compound	theory	remark	result
monolayer Bi2Se3 on Cu(111)	ML-r2SCAN+rVV10 with HSE06 band edges	this method failed a lab check	n-type SBH -0.88 eV
Si0.21875Ge0.78125/In0.5625Al0.4375As on Ge(001)	ML-HSE06 + spin-orbit coupling	this method failed a lab check	VBO (Si0.21875Ge0.78125 relative to In0.5625Al0.4375As) 0.48 eV